These calculated values have been blurred a little, so none is exact.

We report the approximate HSE06 + spin-orbit coupling electron barrier from the first layer into the second for the GaAs/Al<sub>0.625</sub>Ga<sub>0.375</sub>As<sub>0.9375</sub>P<sub>0.0625</sub> interface on GaAs(001) as about 0.4 eV.
The approximate dielectric-dependent hybrid + spin-orbit coupling result for the electron barrier from the first layer into the second of the β-Al<sub>0.5</sub>In<sub>0.25</sub>Ga<sub>1.25</sub>O<sub>3</sub>/β-In<sub>0.25</sub>Ga<sub>1.75</sub>O<sub>3</sub> interface on β-In<sub>0.25</sub>Ga<sub>1.75</sub>O<sub>3</sub>(−201) is -0.23 eV.
With approximate HSE06 + spin-orbit coupling, the electron barrier from the first layer into the second for the Cd<sub>0.75</sub>Mg<sub>0.25</sub>S/ZnTe interface on InP(001) is 1.5 eV.
For the GaAs<sub>0.625</sub>Sb<sub>0.375</sub>/In<sub>0.3125</sub>Al<sub>0.1875</sub>Ga<sub>0.5</sub>As interface on InP(001), approximate HSE06 + spin-orbit coupling gives the electron barrier from the first layer into the second as about -0.3 eV.
Going by approximate HSE06 + spin-orbit coupling, the electron barrier from the first layer into the second for the Al<sub>0.4375</sub>Ga<sub>0.5625</sub>As<sub>0.25</sub>Sb<sub>0.75</sub>/In<sub>0.0625</sub>Al<sub>0.5625</sub>Ga<sub>0.375</sub>Sb interface on InAs(001) should be about 0.43 eV.
Method: approximate HSE06 + spin-orbit coupling; property: electron barrier from the first layer into the second; structure: the GaN/In<sub>0.375</sub>Ga<sub>0.625</sub>N interface on ZnO(0001); value: -1.00 eV.
